These calculated values have been blurred a little, so none is exact

| compound | system | functional | remark | diffusion barrier (in all three dimensions) [eV] |
|---|---|---|---|---|
| Al2O3 | C_i with charge +4, corundum | approximate r2SCAN | r2SCAN's barrier changed by +0.65 eV from the smaller supercell to the larger, so it may not be converged in the cell's size | 4.39 |